Estimates, from a fitted model

Columns: ML-estimated enthalpy of formation [eV/atom]; ML-estimated atomic volume [Å³]
Co2.97Zn0.909Cu0.101N0.95O0.07: -0.16 10.58
Zn3N1.755O0.195: -0.20 11.79
Ru12As5 (space group R3): -0.16 14.17
Cd3Sn2I8Cl6: -0.8 34.6
Sr5Bi3: -1.0 37.6
Al10V3: -0.27 14.84
NaLiS (space group Pnma): -1.4 17.80
DyRhO3: -2.5 11.38
MnCu: -0.02 13.33
RhSeI: -0.40 24.8
Sb7.7Bi0.3S8.1: -0.27 25.5
Cs2Ag4S3 (space group C2/m): -0.62 25.9
MnF4: -2.3 12.35
Eu4Tl3Cu2H3O11: -2.0 14.33
Ag2I2Br: -0.32 31.0
KHgCl3 (space group P63/mmc): -1.4 28.3
Fe2AgC: 0.22 11.69
Mo2O3: -1.9 10.79
YNO4: -1.8 11.80
YErSiF10: -4.1 13.18
Mg0.85Fe0.15O: -2.8 9.56
Tl(LiTe)2: -0.74 26.9
Sr(HO)2: -2.0 11.96
TlBr3 (space group R-3): -0.56 33.7
RbSeF5: -2.2 17.52
SiH4: 0.03 13.79
GdNb3O9: -3.1 12.47
Sc4Bi7: -0.59 26.5
Pt3C2: 0.25 12.74
PrZn5: -0.35 17.98
CoP4: -0.41 14.61
RbAg9Te5: -0.24 25.3